- Ta13ZnC14 (tantalum zinc carbide) (space group R-3): ML-r2SCAN+rVV10 E_form (SOC) -0.61 eV/atom
- Y3Sc4Sn4 intermetallic (space group P2/m): ML-r2SCAN meta-GGA E_form (SOC) -0.76 eV/atom